ML estimates for materials that may not exist (not first-principles results):

Calculations on a-Si0.88Sc0.12O1.484N0.304 with ML-r2SCAN+rVV10 (remark: a learned potential made the glass) yield a density of 2.54 g/cm³.
Calculations on Na64As36 metallic glass with ML-r2SCAN+rVV10 (remark: a learned potential made the glass) yield a density of 3.44 g/cm³.
With ML-r2SCAN, we obtain for a-Al47Si12N41 (remark: a learned potential made the glass) a density of 2.88 g/cm³.
Calculations on a-Hf0.77Lu0.23O0.754N0.754 with ML-r2SCAN+rVV10 (remark: a learned potential made the glass) yield a density of 9.99 g/cm³.
With ML-r2SCAN+rVV10, we obtain for a-Ge26Sb24Se50 (remark: a learned potential made the glass) a density of 5.02 g/cm³.
Calculations on a-Si0.79Mg0.21O0.914N0.584 with ML-r2SCAN+rVV10 (remark: a learned potential made the glass) yield a density of 2.76 g/cm³.
With ML-r2SCAN+rVV10, we obtain for amorphous Sn70Te20In10 oxide (remark: a learned potential made the glass) a density of 6.32 g/cm³.
Calculations on a-Al0.52Si0.39B0.09O1.571N0.083 with ML-r2SCAN+rVV10 (remark: a learned potential made the glass) yield a density of 2.66 g/cm³.